At the ML-DFT (r2SCAN) level, (Nb$_{2}$O$_{5}$)$_{0.361}$(GeO$_{2}$)$_{0.558}$(ZrO$_{2}$)$_{0.082}$ glass (remark: a learned potential made the glass) shows a static relative permittivity of 13.1. According to ML-DFT (r2SCAN), Ga$_{3}$Al$_{11}$ in Cm has a modulus of rigidity (G) of 29.7 GPa. At the ML-DFT (r2SCAN) level, the (100) surface of SrPd2Al10 in Cmcm shows a workfunction of 3.96 eV. At the ML-r2SCAN with HSE06's shift level, (In$_{2}$O$_{3}$)$_{0.3}$(SnO$_{2}$)$_{0.387}$(GeO$_{2}$)$_{0.28}$(Al$_{2}$O$_{3}$)$_{0.033}$ glass (remark: a learned potential made the glass; this method failed a lab check) shows a predicted Tauc band gap of 2.47 eV. At the ML-DFT (r2SCAN) level, a TiH$_{2}$ contact to H-terminated diamond(111) shows an areal energy density of the interface of 0.55 J m-2. According to ML-hybrid DFT (HSE06), Ga$_{7}$Si$_{7}$As$_{47}$Sb$_{26}$S$_{13}$ glass (remark: a learned potential made the glass) has a predicted band gap excluding tail states of 1.56 eV. At the ML-HSE06 + SOC level, In$_{0.1875}$Ga$_{0.8125}$As$_{0.6875}$Sb$_{0.3125}$/InP, (001) orientation, at the in-plane lattice constant of GaSb (remark: this method failed a lab check) shows a CBO (InP − In$_{0.1875}$Ga$_{0.8125}$As$_{0.6875}$Sb$_{0.3125}$) of 0.22 eV. At the ML-DFT (r2SCAN) level, Yb$_{2}$In$_{5}$Co$_{5}$IrRh in P4/mmm shows a ħω_p of 2.44 eV. According to ML-RPBE, the (110) surface of Ga2SbAs in I-42d has an E$_{ads}$(H) from RPBE of 0.62 eV. At the ML-DFT (r2SCAN) level, La$_{5}$Ag$_{2}$Au in I4/mcm shows a modulus of rigidity (G) of 10.3 GPa. At the ML-HSE06 + SOC level, Zn$_{0.5}$Mg$_{0.5}$Se/Si$_{0.5}$Ge$_{0.5}$, (001) orientation, at the in-plane lattice constant of Si$_{0.5}$Ge$_{0.5}$ (remark: this method failed a lab check) shows a VBO (Zn$_{0.5}$Mg$_{0.5}$Se − Si$_{0.5}$Ge$_{0.5}$) of -1.45 eV. At the ML-r2SCAN with HSE06 band edges level, N incorporated on the O sublattice (NO) in Ba$_{5}$Ta$_{2}$TeO$_{13}$ in C2/m (remark: further charges may be stable) shows a donor level (+1/0) above E$_{v}$ of 1.24 eV. At the ML-DFT (r2SCAN) level, the (131) surface plane of NaScBaO$_{3}$ in C2/c shows a γ$_{surf}$ of 0.80 J m-2. According to ML-r2SCAN+rVV10, the (013) surface plane of Na$_{8}$Sb$_{2}$Se in Immm has a γ$_{surf}$ of 0.42 J m-2. According to ML-DFT (r2SCAN), Cd$_{2}$OS in I$\bar{4}$2d (calculated at 300 K) has a lattice thermal conductivity without isotope scattering of 5.7 W/m·K. According to ML-DFT (r2SCAN), (SiO$_{2}$)$_{0.621}$(B$_{2}$O$_{3}$)$_{0.241}$(P$_{2}$O$_{5}$)$_{0.138}$ glass (remark: a learned potential made the glass) has a static relative permittivity of 3.91.